RbInMo2O8 in P-1 was studied in ML-HSE06, where its optical dielectric constant equals 3.02. 2L-LiNH3I was studied in ML-r²SCAN+rVV10 (remark: this method failed a lab check), where its work of separation equals 0.272 J m-2. Within ML-r²SCAN, Ir2Ni4Al2BaC2 in P4/mmm is found to have a modulus of elasticity in shear of 71 GPa. Within ML-r²SCAN, Fe3Te4 in R-3 is found to have a bare plasma frequency ω_pl of 1.97 eV. MnAgP4PdO16 in P21/m was studied in ML-r²SCAN, where its CBM effective mass equals 3.1 m_0. SnGaMn in I4/mmm was studied in ML-r²SCAN, where its ΔH_f equals -0.04 eV per atom. NpNaK2Te4 in P2/m was studied in ML-HSE06, where its estimated bandgap energy equals 0.30 eV. Na3LiMgBe3P4 in P63/mmc was studied in ML-r²SCAN+rVV10, where its compression modulus equals 58 GPa. Within ML-r²SCAN+rVV10, the Fm-3m SrSe(100)/Pnma Ni2Si(100) interface (remark: this method failed a lab check) is found to have a work of separation of 1.43 J m-2. amorphous SiO2/HfO2 with a mixed-oxide dipole layer (75% Ta, 25% Mo) was studied in ML-r²SCAN (remark: a learned potential made the glass; this method failed a lab check; the HfO2 is largely crystalline), where its threshold-voltage change (ΔV_TH) equals -0.286 V. a-Si0.45Y0.29Al0.21Ti0.05O1.09N0.44 was studied in ML-HSE06 (remark: a learned potential made the glass), where its estimated band gap E_g including band-tail states equals 3.82 eV. YSb on β-Ga2O3(001) was studied in ML-r²SCAN with HSE06 band edges (remark: this method failed a lab check), where its Φ_Bn equals 0.03 eV.